Estimates, from a fitted model

Columns: ML-estimated shear modulus μ [GPa]; ML-estimated energy of formation [eV/atom]; ML-estimated mean atomic volume [Å³ per atom]; ML-estimated thermal conductivity κ [W/(cm K)]; ML-estimated Debye temperature θ_D [kelvins]
Cu2 Lu2 O4 S1: 49.2, -2.38, 13.34, 0.019, 316
Ta2Ge0.7As0.3Si: 105, -0.51, 15.87, 0.13, 365
B1 Pt2: 62, -0.21, 12.77, 0.42, 255
O3 Sr1 W1: 87, -2.58, 12.68, 0.46, 437
CeN0.9163P0.0187: 72, -1.75, 16.30, 0.13, 391
cesium hexafluoroiodate(V) (CsIF6): 6.7, -1.95, 18.58, 0.0058, 150
Al1 Dy1 Fe1 O6 Pb1: 79, -2.56, 11.46, 0.027, 447
Ni0.88Mn0.12: 86, -0.10, 11.22, 0.9, 451
Mg3Sb1.4925Bi0.2985As0.199Te0.01: 16.0, -0.50, 25.9, 0.012, 222
MgZr(NiSb)2: 55, -0.69, 18.51, 0.034, 343
Al8 Os4 Sm1 [I4/mmm, tetragonal]: 91, -0.54, 15.68, 0.12, 384
Nd2SrFe2O7: 74, -2.89, 12.74, 0.037, 450
La0.2Ba0.8Fe0.75Co0.25O3: 60, -2.38, 13.12, 0.020, 404
Os0.9Ru0.1: 269, -0.04, 13.96, 0.9, 474
F6 Li3 Y1: 36.1, -3.68, 10.71, 0.027, 484
YbCu4 [C2/m]: 35.8, -0.17, 15.05, 0.65, 267
HoFe2Si2 [I4/mmm]: 71, -0.61, 15.14, 0.13, 417
Ba15 Sb13: 17.2, -1.15, 40.2, 0.010, 168
Cd0.99P0.01: 22.0, -0.02, 21.6, 0.79, 204
Cl1 Cr1 Ni1: 28.7, -0.65, 15.86, 0.048, 283
Lu0.32Tb0.68VO4: 52, -3.16, 13.40, 0.066, 411
Cl6 Co1 K3: 8.1, -1.77, 27.2, 0.010, 198
Cl5 Mg1 Rb3: 9.8, -2.30, 30.2, 0.010, 200
Cu2Ga0.09Ge0.91Se3: 21.8, -0.31, 21.7, 0.016, 240